compound, symmetry, system, method, remark, result
Mo1 N1 S34 W18, "P3m1, No. 156", -, ML-r2SCAN+rVV10, -, mean electron mass 1.6 m_e
β-AlGaO3/β-Ga2O3 interface on β-Al0.5Ga1.5O3(010), -, -, an ML model of a dielectric-dependent hybrid + SOC, this method failed a lab check, hole barrier from the first layer into the second 0.0 eV
Ac1 Cd1 O1 P1, "R-3m, No. 166", -, ML-r2SCAN+U, -, mean electron mass 0.23 m_e
Cu2 Mn1 P2, "P-3m1, No. 164", -, ML-r²SCAN, -, shear modulus 38 GPa
Ti(0001) on Na2O(111) (antifluorite structure), -, -, ML-r2SCAN+rVV10 with HSE06 band edges, -, electron barrier 2.1 eV
Al1 Ba3 O9 Sb2, "P-3m1, No. 164", -, ML-r²SCAN, -, bulk modulus 156 GPa
monolayer GaS on a HfTe2 electrode, -, -, ML-r2SCAN+rVV10 with HSE06 band edges, this method failed a lab check, electron barrier 1.3 eV
zircon-structured ZrSiO4(101)/Nb(110) interface, -, -, ML-r2SCAN+rVV10, this method failed a lab check, work of separation 1.8 J/m²
Al5 C4 N5 Si4, "Cmc2_1, No. 36", Al_Si center, ML-HSE06, further charges may be stable, transition level above valence band (+1/0) 0.0 eV
Fe4 Ni1 Rh7 V4, "Cmm2, No. 35", -, ML-r²SCAN, -, phonon-limited resistivity at 300 K 32 μΩ cm
Zn0.58Sc0.42O1.21 glass, -, -, ML-r2SCAN with HSE06's shift, a learned potential made the glass; this method failed a lab check, predicted Tauc gap 3.7 eV
Pd2B on β-Ga2O3(100), -, -, ML-r²SCAN, -, interface energy 1.4 J/m²